Estimated by a model fitted to DFT

| crystal | space group | system | functional | binding energy (Fermi level at the valence band's top) [eV] |
|---|---|---|---|---|
| 3C-SiC | F-43m | N on C's site next to interstitial K | ML-estimated HSE06 | -0.51 |